Compound	Symmetry	Theory	ε(0)
trigonal CsBrO2	#152	ML-r2SCAN	6.3
triclinic Cu(C2H5)2(SO4)2	#2	ML-r2SCAN+U+rVV10 and HSE06	4.6